Estimates only: a machine-learned model predicted what each named method would give, and no value below is a calculation or measurement. Some random noise has been added.

Checked the ML-predicted HSE06 pairing energy (isolated neutral defects minus neutral pair, positive if bound) for a pair of adjacent defects in silicon comprising the F interstitial and Fe on a host lattice site and got 1.18 eV.
In this work, the trapping energy (energy released when the neutral cluster binds one more neutral interstitial) for Pt at an interstitial site trapped by a complex of one vacancy and four Zn on adjoining lattice sites in silicon at the ML-predicted HSE06 level is about 2.6 eV.
The ML-predicted HSE06 functional places the pair stabilization energy (energy saved by combining two neutral defects into a neutral complex) for the Ga_Ge substitutional defect paired with W substituting for Si at nearest-neighbour distance in SiGe, ordered as zinc blende (the real alloy is random) at -0.04 eV.
The ML-predicted HSE06 data give the neutral binding energy (referenced to the two isolated neutral defects, positive if pairing is favoured) for a single vanadium atom replacing Ge and the W_i defect side by side in germanium as about 1.9 eV.
